InAs/ZnxCd1−xSe (x = 0.5) heterojunction, strained to Zn0.75Cd0.25Se (001) by ML-HSE06 with spin–orbit coupling (remark: this method failed a lab check) → barrier height for electrons going from the first layer to the second layer 0.40 eV
Am2Si2O7 (space group P21/m), (001) surface, from the bulk band edges by ML-HSE → VBM depth below vacuum 7.04 eV
Ga2O5Zr (space group P21/c, monoclinic), Zr_i migration, ion charge: 2, path: the easiest by ML-HSE06 on a learned potential's paths → migration barrier 1.62 eV
AlFeTe2 (space group Pmc21, orthorhombic) by ML-HSE → predicted energy band gap 1.47 eV
Ca3In2P4 (space group Pnnm, orthorhombic) by ML-r²SCAN and r²SCAN+rVV10 → static dielectric constant 17.7
Cl2FY (space group C2/c, monoclinic) by ML-r²SCAN → shear modulus of elasticity 21.4 GPa
AsCl2FO(021) slab (space group Pnma, orthorhombic) by ML-r²SCAN+rVV10 → specific surface energy 0.10 J/m²
Be4IrLi (space group P63mc, hexagonal) by ML-r²SCAN → E_form -0.38 eV/atom
Sb3ScTe6 (space group R-3m, rhombohedral), Te vacancy hopping, ion charge: -2, path: the easiest by ML-r²SCAN+rVV10 on a learned potential's paths → migration barrier 1.33 eV
PdSn on AlSb(110) by ML-r²SCAN → interface energy per unit area 0.47 J/m²
ZnS(110) [F-43m]/Na3P(0001) [P63/mmc] junction by ML-r²SCAN+rVV10 with HSE06 band edges → barrier height for holes going from the film to the substrate -1.86 eV
CoMo6NiS8 (space group P1, triclinic), neutral S monovacancy (V_S), S-rich by ML-r²SCAN+rVV10 → formation energy E_f 3.28 eV